A machine-learned model estimated all of the following values to approximate the stated functional; they are not calculations or measurements. Some random noise has been added.

System: a single Pt interstitial and the Sc_i defect side by side in Si (Fd-3m); functional: estimated HSE06; binding energy (drop in energy from two distant neutral defects to one neutral pair): 1.6 eV.
Turning to an extra Fe atom between lattice sites placed at the Ti3Au-on-Si(001) interface (remark: an idealized interface), the estimated r2SCAN interface segregation energy (referenced to the dopant inside the semiconductor, negative if the best interface site attracts it) amounts to about -2.6 eV.
The estimated r2SCAN prediction for the segregation energy (final minus initial energy as the dopant leaves the semiconductor interior for the best interface site) of a single Ru interstitial in the interfacial region of ScZn/Si(001) (remark: an idealized interface) is -2.67 eV.
Q: What is the estimated r2SCAN+rVV10 relaxed work of separation (cost per unit area of detaching the film, with the impurity on the more favourable face) for Ru(0001) on C-ended ζ-Fe2N-type W2C(110) with a sheet density of 6.7e14 Cl atoms per cm² where the two meet (remark: this method has passed no lab check, and failed one on pairs that react)? A: about 0.9 J/m2.
The estimated r2SCAN result for the interfacial work of separation (both surfaces relaxed, impurity retained by the one that binds it more strongly) of NaCl(001) (rock salt structure) covered first with H at a dose of 1.1e15 cm^-2 and then with Ta(110) (remark: not checked against measurements) is 0.0 J/m2.
We report the estimated HSE06 full dissociation energy (cost of separating the cluster into a vacancy and individual dopants, all neutral) for the dopant-decorated vacancy Bi2AlV in Si as 4.8 eV.
With exchange and correlation described by estimated HSE06, the defect binding energy (pair and separate parts all uncharged, positive means bound) for a complex of substitutional W on the B site and the Co interstitial at nearest-neighbour separation in BN (P63/mmc) is 2.5 eV.
Note that the estimated HSE06 neutral complex binding energy for a pair of adjacent defects in bulk 2H-WS2 comprising Ag substituting for W and Cl on the S sublattice is about 2.3 eV.
In this work, the interface segregation energy (lowest-energy interface site minus semiconductor bulk site) for In occupying one Si site at the interface between ZrAs and Si(111) (remark: an idealized interface) at the estimated r2SCAN level is -1.29 eV.
We consider a vacancy whose nearest neighbours include one Se and one Al in silicon, for which the estimated HSE06 full dissociation energy (cost of separating the cluster into a vacancy and individual dopants, all neutral) is 4.29 eV.
The estimated r2SCAN+rVV10 value of the relaxed separation work (lower of the values for leaving the impurity on the film or on the substrate) for the interface between In(101) and HfO2(100) (polar orthorhombic hafnia structure) containing H at a dose of 4.0e14 cm^-2 (remark: this method failed a lab check: a work of adhesion's change between two substrates) is 0.69 J/m2.
Estimated HSE06 interstitial binding energy (relative to the existing neutral cluster and a distant neutral interstitial, positive if bound) for a single Co interstitial held at a dopant-vacancy complex of composition MgV in Si: about 2.8 eV.
We consider Rh(001) on CaTiO3(100) (orthorhombic perovskite structure) with O at an areal density of 12.3 nm^-2 between them (remark: not checked against measurements), for which the estimated r2SCAN impurity-modified work of separation is about 0.08 J/m2.
For the Ti interstitial at the PtSi/Ge(111) interface (remark: an idealized interface), estimated r2SCAN gives the interfacial segregation energy (energy at the preferred interface site, taking the semiconductor interior as zero) as -2.5 eV.
